Surrogate-model predictions

monoclinic hafnium dioxide, complex of a vanadium interstitial and a substitutional Al impurity at the Hf site | ML-estimated DFT-HSE06 (remark: shallow levels aren't counted) | (0/+) thermodynamic transition level above the valence band edge 3.65 eV
diamond-cubic germanium, complex of a Ni interstitial and a Fe interstitial | ML-predicted DFT-HSE06 (remark: shallow levels aren't counted) | (0/+) thermodynamic transition level above the valence band edge 0.46 eV
α-quartz silicon dioxide, complex of a vacancy on the O sublattice and a substitutional Sn impurity at the Si site | ML-predicted DFT-HSE06 (remark: shallow levels aren't counted) | (2−/−) thermodynamic transition level above the valence band edge 7.49 eV
cubic zinc(II) sulfide, complex of a substitutional N impurity at the S site and a substitutional Be impurity at the Zn site | ML-predicted DFT-HSE06 (remark: shallow levels aren't counted) | (0/+) thermodynamic transition level above the valence band edge 0.09 eV
C-type yttrium(III) oxide, complex of a substitutional P impurity at the O site and a substitutional Ge impurity at the Y site | estimated DFT-HSE06 (remark: shallow levels aren't counted) | (0/2+) thermodynamic transition level above the valence band edge 2.46 eV
β-Ga2O3 (space group C2/m), P on Ga's site next to interstitial Mn | ML-estimated DFT-HSE06 (remark: shallow levels aren't counted) | (3+/4+) thermodynamic transition level above the valence band edge 2.01 eV
A-type lanthanum(III) oxide, complex of an O self-interstitial and a substitutional Re impurity at the La site | ML-DFT-HSE06 (remark: shallow levels aren't counted) | (0/+) thermodynamic transition level above the valence band edge 2.19 eV
BN (space group F-43m), O on N's site next to P on B's site | estimated DFT-HSE06 (remark: shallow levels aren't counted) | (−/+) thermodynamic transition level above the valence band edge 4.8 eV
zincblende gallium(III) phosphide, complex of a substitutional Ti impurity at the Ga site and a substitutional Te impurity at the P site | estimated DFT-HSE06 (remark: shallow levels aren't counted) | (+/2+) thermodynamic transition level above the valence band edge 0.46 eV
ordered Hf0.5Zr0.5O2 (space group Pc), complex of a substitutional N impurity at the O site and a substitutional K impurity at the Zr site, ordered alloy | ML-estimated DFT-HSE06 (remark: shallow levels aren't counted) | (4−/2−) thermodynamic transition level above the valence band edge 2.96 eV
hafnon (hafnium orthosilicate), complex of a substitutional Ti impurity at the Hf site and a substitutional As impurity at the Hf site | estimated DFT-HSE06 (remark: shallow levels aren't counted) | acceptor ionization energy (−/0) 3.73 eV
wurtzite AlN (space group P63mc), Se on N's site next to Sn on Al's site | estimated DFT-HSE06 (remark: shallow levels aren't counted) | acceptor ionization energy (−/0) 5.35 eV